{"formula": "Ni₃Ge/CdZnTe₂(110) metal-semiconductor junction", "xc": "ML-DFT-r2SCAN", "interface energy [J/m²]": 1.21}
{"formula": "ZrSi2-type HfGe₂(010) grown on SrPd(100) (Pm3̄m)", "xc": "ML-r²SCAN+rVV10", "remark": "this method failed a lab check", "work of separation [J/m²]": 2.89}
{"formula": "Na₂CdSiTe₂Se₂", "sg": "Fmm2, #42", "case": "neutral Se monovacancy, Se-rich chemical potentials", "xc": "ML-r²SCAN+rVV10", "formation energy [eV]": 2.39}
{"formula": "Bi₂₅In₁₄Se₆₁ glass", "xc": "ML-r²SCAN+rVV10", "remark": "a learned potential made the glass", "formation energy [eV/atom]": -0.39}
{"formula": "CaAl₃GaO₇", "sg": "C2, #5", "xc": "ML-HSE06 with spin-orbit coupling where it matters, over all directions", "electron effective mass [m_e]": 0.43}
{"formula": "MgAg6La", "sg": "P4/mmm", "xc": "ML-DFT-PBEsol", "shear modulus [GPa]": 22.2}
{"formula": "skutterudite LaRu₄Sb₁₂", "xc": "ML-DFT-r2SCAN", "formation energy [eV/atom]": -0.39}
{"formula": "KMgBr₃", "sg": "R3̄, #148", "xc": "ML-r²SCAN+rVV10", "electron effective mass [m_e]": 0.34}
{"formula": "stack with a mixed oxide of gadolinium (75%) and beryllium (25%) between amorphous SiO₂ and amorphous HfO₂", "xc": "ML-DFT-r2SCAN", "remark": "a learned potential made the glass; this method failed a lab check; the HfO2 is largely crystalline", "threshold shift [V]": -0.352}
{"formula": "amorphous Zr68Si18Nb14 oxide", "xc": "ML-r²SCAN+rVV10", "remark": "a learned potential made the glass", "Young's modulus [GPa]": 115}
{"formula": "Ti₂Al₈Cu₃Pd₉", "sg": "P2/c, #13", "xc": "ML-DFT-r2SCAN", "shear modulus [GPa]": 54}
{"formula": "amorphous SiO₂–NbMo interface", "xc": "ML-DFT-r2SCAN", "remark": "a learned potential made the glass; this method failed a lab check", "effective work function [eV]": 3.93}